ML estimates for known or invented materials:

Calculations on a stack of two HgPSe<sub>3</sub> monolayers with ML-r2SCAN+rVV10 (remark: this method failed a lab check) yield a work of separation W<sub>sep</sub> of 0.272 J m-2.
With ML-r2SCAN+rVV10, we obtain for a stack of two NbIrS<sub>4</sub> monolayers (remark: this method failed a lab check) a work of separation W<sub>sep</sub> of 0.346 J m-2.